Surrogate-model predictions for real and hypothetical materials (not simulated directly):

ML-r2SCAN+rVV10 run on orthorhombic SnCuNd3S7 in No. 40, neutral v(S) defect, S-rich finished: E_f = 1.7 eV